Rough figures, taken from calculations and perturbed at random

1. β-Ga₂O₃ in C2/m, Ca_Ga-Be_Ga complex: approximate HSE06 transition level ε(-2/-1) measured from the VBM 1.84 eV
2. sinoite (N₂OSi₂), P_Si-B_Si complex: approximate HSE06 binding energy E_b (B_Si⁰ + P_Si⁺¹ -> (B_Si–P_Si)⁺¹, positive if bound) 0.53 eV
3. wurtzite GaN in P63mc, F on N's site next to Si on Ga's site: approximate HSE06 transition level ε(+1/+3) measured from the VBM 2 eV
4. monoclinic HfO₂, vacancy-assisted diffusion of substitutional Al on Hf sites, q=-5: approximate r2SCAN (remark: The guest and the vacancy have formal charges of one sign, so they may repel, and be kept together only by the definition) energy barrier for migration along [0 0 1] 1.84 eV
5. zinc-blende ZnS in F-43m, Ag on Zn's site next to a vacancy of Zn: approximate HSE06 (remark: Ag_Zn–v_Zn can rearrange into a lower defect) transition level ε(-3/-2) measured from the VBM 2.23 eV
6. Si, Zn_Si-S_Si complex: approximate HSE06 (remark: at or just beyond a band edge in HSE06) transition level ε(-1/0) measured from the VBM 1.31 eV
7. cubic O₃Y₂, Hᵢ-Hf_Y complex: approximate HSE06 transition level ε(0/+2) measured from the VBM 2.86 eV
8. monoclinic O₂Zr in P2₁/c, Sr_Zr-La_Zr complex: approximate HSE06 (remark: the host may rearrange around La_Zr–Sr_Zr(0); the host may rearrange around La_Zr–Sr_Zr(-1)) transition level ε(-1/0) measured from the VBM 0.79 eV
9. AsGa, C_As-C_As complex: approximate HSE06 binding energy E_b (C_As⁻¹ + C_As⁻¹ -> (C_As–C_As)⁻², positive if bound) -0.74 eV
10. InP, vacancy-assisted diffusion of substitutional As on P sites, q=-1: approximate r2SCAN 3D migration barrier 2.26 eV
11. theta-Al2O3 in C2/m, Si on Al's site next to Si on Al's site: approximate HSE06 transition level ε(-2/0) measured down from the CBM 0.64 eV
12. rhombohedral LiO₃Ta, migration of the Fe interstitial, q=+3, unpaired electrons: 5: approximate r2SCAN (remark: If the spin changes on the way, to 3 unpaired electrons, the barrier in r2SCAN could be as low as 2.51 eV) 3D migration barrier 2.26 eV
13. SeZn, Cl_Se-Al_Zn complex: approximate HSE06 (remark: the host may rearrange around Al_Zn–Cl_Se(0)) transition level ε(0/+2) measured from the VBM 2.28 eV
14. 4H-CSi in P6₃mc, O_C-N_C complex: approximate HSE06 binding energy E_b (neutral defects, positive if bound) 0.2 eV
15. 2H-MoS2 in P63/mmc, Cl on S's site next to a vacancy of S: approximate HSE06 (remark: Cl_S–v_S(+1) has its parts in two layers) transition level ε(0/+1) measured from the VBM 0.05 eV
16. monoclinic HfO₄Zr in Pc, v_O-Al_Hf complex, long-range-ordered alloy: approximate HSE06 binding energy E_b (Al_Hf⁻¹ + v_O⁺² -> (Al_Hf–v_O)⁺¹, positive if bound) 1.33 eV
17. bixbyite In2O3 in Ia-3, C on O's site next to Mo on In's site: approximate HSE06 (remark: a level of C_O–Mo_In may be missing) transition level ε(+1/+3) measured down from the CBM 0.39 eV
18. alpha-quartz SiO2 in P3221, C on O's site next to interstitial Li: approximate HSE06 binding energy E_b (C_O⁻² + Liᵢ⁺¹ -> (C_O–Liᵢ)⁻¹, positive if bound) 3.06 eV
19. GaSb, Si_Sb-Be_Ga complex: approximate HSE06 binding energy E_b (neutral defects, positive if bound) -1.25 eV
20. AlN, Zn_Al-Ca_Al complex: approximate HSE06 transition level ε(-2/-1) measured from the VBM 2.11 eV
21. CdTe, migration of the Co interstitial, q=+2, unpaired electrons: 3: approximate r2SCAN 3D migration barrier 0.54 eV
22. diamond-cubic C, migration of the B interstitial, q=-1, unpaired electrons: 2: approximate r2SCAN 3D migration barrier 4.28 eV
23. ordered zinc blende GeSi, migration of the Na interstitial, q=+1: approximate r2SCAN 3D migration barrier 1.46 eV
24. Y3Al5O12 in Ia-3d, Ti migration by the interstitial mechanism, garnet, charge +4: approximate HSE06 (remark: In r2SCAN a form with the displaced host atom further from the guest, or the host further rearranged, lies up to 0.2 eV below the lowest compact form) 3D migration barrier 1.54 eV